We used a machine-learned model to estimate what the named method would give for every value below; these are not calculations or measurements. Some random noise has been added.

The entry for NiAl (110) on Ti₂N (110) with 0.33 ML of sulfur between them (remark: this method has passed no lab check, and failed one on pairs that react) records the ML-predicted r2SCAN+rVV10 work of separation (relaxed, with the impurity staying on whichever surface gives the lower energy) as about 1.06 J/m².
According to ML-predicted DFT-r2SCAN, the relaxed separation energy per unit area for the Bi (0001)/tungsten carbide-type TaN (101̄0) interface with oxygen at a dose of 8.9e14 cm^-2 (remark: not checked against measurements) equals 0.5 J/m².
For the segregation energy (final minus initial energy as the dopant leaves the semiconductor interior for the best interface site) for a single scandium interstitial at an interface site in the TaPt₂ (relaxed from COD 1523693)/Si (001) stack (remark: an idealized interface), the ML-predicted DFT-r2SCAN value is -2.71 eV.
For the molybdenum interstitial at the buried interface of Hf₃Si₂-covered Si (001) (remark: an idealized interface), the interfacial segregation energy (energy at the preferred interface site, taking the semiconductor interior as zero) expected from ML-predicted DFT-r2SCAN is -2.55 eV.
Based on ML-predicted DFT-HSE06, the interstitial-to-cluster binding energy for a vacant site bordered by two Sn in substitutional positions in diamond-cubic Ge (Fd-3m) with the aluminum interstitial attached (remark: all defects neutral) is estimated at 4.51 eV.
For an interface holding 7.5 phosphorus atoms per square nanometre between Co (0001) and La₂O₃ (0001) (remark: this method failed a lab check: a work of adhesion's change between two substrates), we find the ML-predicted r2SCAN+rVV10 relaxed work of adhesion to be 0.8 J/m².
Modelling zinc at a site normally held by Si at the interface of Au on Si (110) (remark: an idealized interface) with ML-predicted DFT-r2SCAN, one finds that the interfacial segregation energy is -1.48 eV.
We report the ML-predicted DFT-HSE06 binding energy (positive if they attract) (between neutral defects) for a Li_i-Li_Ge pair in germanium (Ge) as 1.21 eV.
In this work, the interfacial dopant segregation energy for one gold atom in an interstitial position at the interface of Si (001) with an overlayer of Na (remark: an idealized interface) at the ML-predicted DFT-r2SCAN level is -3.0 eV.
Going by ML-predicted DFT-HSE06, the pair dissociation energy (energy needed to split the neutral pair into isolated neutral defects) for tellurium substituting for Se and a single tantalum adatom side by side in 1L WSe₂ should be -1.5 eV.
Note that the ML-predicted DFT-r2SCAN interface segregation energy (lowest-energy interface site minus semiconductor bulk site) for an extra nickel atom between lattice sites placed at the Mg-on-Si (111) interface (remark: an idealized interface) is about -1.5 eV.
